Provenance: each value below was estimated by a machine-learned model emulating the named method, and none was calculated or measured. Some random noise has been added.

The entry for a film of In(101) on Al-terminated V<sub>2</sub>AlC(0001) with Cl at 4.6 atoms per nm² at the interface (remark: not checked against measurements) records the surrogate r2SCAN work of adhesion (energy per area to part the interface into relaxed surfaces, leaving the impurity where the energy is lower) as 0.4 J m-2.
The surrogate HSE06 prediction for the E_b (positive = bound) for neutral defects of W in an interstitial position complexed with a substitutional Bi atom in diamond cubic silicon (#227) is -0.2 eV.
Modelling interstitial Ti at the interface that Si(100) forms with Hf<sub>5</sub>Ge<sub>3</sub> (Mn5Si3 type) (remark: an idealized interface) with surrogate r2SCAN, one finds that the segregation energy (negative when the best interface site is more stable than a site inside the semiconductor) is -2.2 eV.
In this work, the pair binding energy (neutral defects, positive if bound) for arsenic at the oxygen position paired with a cobalt interstitial defect in monoclinic ZrO₂ at the surrogate HSE06 level is 2.9 eV.
With exchange and correlation described by surrogate r2SCAN, the dopant segregation energy for a single Ga atom replacing Ge at the plane of contact between TiSi<sub>2</sub> and Ge(100) (remark: an idealized interface) is -0.2 eV.
Surrogate r2SCAN interface segregation energy (lowest-energy interface site minus semiconductor bulk site) for interstitial Zn at an interface site in the amorphous HfO<sub>1.22</sub>N<sub>0.52</sub>/SiGe(100) stack (remark: an idealized interface; a learned potential made the glass): -1.58 eV.
Checked the surrogate HSE06 interstitial-to-cluster binding energy for the complex formed when the Mn_i defect joins a vacancy decorated with one Bi on adjacent substitutional sites in diamond cubic silicon (Fd3̄m) (remark: all defects neutral) and got 2.74 eV.
The surrogate HSE06 value of the complex binding energy for neutral defects (energy cost of separating the pair) for interstitial B next to interstitial F in rhombohedral LaAlO3 (R-3c) is 5.9 eV.
The surrogate r2SCAN value of the segregation energy for an extra vanadium atom between lattice sites at the interface of Pt<sub>2</sub>Ge on Si(100) (remark: an idealized interface) is -2.1 eV.
Surrogate r2SCAN puts the segregation energy (minimum dopant energy over interface sites minus its energy within the semiconductor) for a single Cl interstitial where amorphous Tb<sub>2</sub>O<sub>3</sub> meets Si(100) (remark: an idealized interface; a learned potential made the glass) at -7.3 eV.
In this work, the binding energy Eb (energy cost of separating the pair) for neutral pair from neutral constituents for a vacancy of Al next to Co on Al's site in zinc-blende AlAs (F-43m) at the surrogate HSE06 level is 0.8 eV.
For an interstitial Zn atom at the plane of contact between amorphous Mg<sub>0.8</sub>Al<sub>0.2</sub>O<sub>1.1</sub> and Si(100) (remark: an idealized interface; a learned potential made the glass), the segregation energy per atom (most stable interface position minus a position inside the semiconductor) at the surrogate r2SCAN level of theory is -0.41 eV.
